crystal & space group & functional & RI at 589 nm \\
\hline
Rb2YHfInSe4S & #11 & ML-r²SCAN shifted to the HSE06 gap & 2.91 \\
Ba3NiSb2O9 & #164 & ML-r²SCAN shifted to the HSE06 gap & 2.14 \\
Dy4O2S3F2 & #164 & ML-r²SCAN shifted to the HSE06 gap & 2.27 \\
TiB4O2N4 & P-1 & ML-r²SCAN shifted to the HSE06 gap & 2.28 \\